## Fe8Ga2Te (I4/mmm)
ML-DFT-r2SCAN results
DOS at EF: 0.580 per eV per atom

## Y6SiS4 (Cmcm)
ML-DFT-PBEsol results
DOS at EF: 0.538 per eV per atom